Estimates for ideal, clean interfaces

Crystal  Functional  Work of interfacial separation [J m⁻²]
InGaO3 (11-20)/Pb2ZrTiO6 (110) [perovskite (100)] junction  estimated r2SCAN+rVV10  2.03